{"formula": "YMnGePd6", "sg": "P3m1", "xc": "ML-r²SCAN", "estimated band gap [eV]": 0.0}
{"formula": "K4ZnAg3F21", "sg": "P3", "xc": "ML-r²SCAN", "electronic permittivity": 2.8}
{"formula": "amorphous Si0.62Y0.38O1.16N0.43", "xc": "an ML model of a learned potential", "density [g/cm³]": 3.7}
{"formula": "Sc8Mg9WB36(010) slab", "sg": "Pmm2", "xc": "ML-r²SCAN", "surface energy [J/m2]": 2.2}
{"formula": "amorphous La2O3–TiO2–Nb2O5 (61.5 mol% La2O3, 29.1 mol% TiO2, 9.4 mol% Nb2O5)", "xc": "ML-r²SCAN", "remark": "a learned potential made the glass", "static dielectric constant": 25}
{"formula": "TlSr2TaO6(10-14) slab", "sg": "R-3", "xc": "ML-r²SCAN", "ionization potential [eV]": 6.1}
{"formula": "Rb4Sr7MnCl4", "sg": "P-62m", "xc": "ML-r2SCAN+rVV10", "formation energy [eV/atom]": -1.0}
{"formula": "amorphous Te83Ge9Ga8", "xc": "ML-HSE", "remark": "a learned potential made the glass", "estimated gap without tail states [eV]": 1.2}
{"formula": "amorphous Si83Sc10Ta7 oxynitride with 15% N", "xc": "ML-HSE", "remark": "a learned potential made the glass", "estimated gap with tail states [eV]": 4.4}
{"formula": "YbMg2Bi2(11-21) slab", "sg": "P-3m1", "xc": "ML-r²SCAN", "adsorption energy of CO by r2SCAN [eV]": -1.0}
{"formula": "amorphous SiO2-B2O3-ZnO (molar ratio 85.4:8.1:6.5)", "xc": "ML-r2SCAN+rVV10", "remark": "a learned potential made the glass", "formation energy [eV/atom]": -2.9}
{"formula": "Al5Si(100) slab", "sg": "Cmmm", "xc": "ML-r²SCAN", "work function [eV]": 4.3}
{"formula": "SrHf0.5Ti0.5O3/SrSnO3 heterojunction, strained to Sr0.5Pb0.5SnO3 (001)", "xc": "an ML model of a dielectric-dependent hybrid + spin-orbit coupling", "remark": "this method failed a lab check", "hole barrier from the first layer into the second [eV]": 0.5}
{"formula": "amorphous Si0.96Mg0.04O1.52N0.29", "xc": "ML-r2SCAN with HSE06's shift", "remark": "a learned potential made the glass; this method failed a lab check", "estimated Tauc gap [eV]": 6.1}
{"formula": "CuTe(H2O)2 (2L)", "xc": "ML-r2SCAN+rVV10", "remark": "this method failed a lab check", "work of separation [J/m²]": 0.47}
{"formula": "a-Al2O3–Sb3Zr interface, with 7 O/nm² at the interface", "xc": "ML-r²SCAN", "remark": "a learned potential made the glass", "unrelaxed work of separation [J/m²]": 2.5}